ScTi2Ge2 (P4/mbm) / ML-r2SCAN / vt: 3.89 km/s
MoPd6Pt2 (C2/m) / ML-r2SCAN / ρλ: 13.1 ×10⁻¹⁶ Ω m²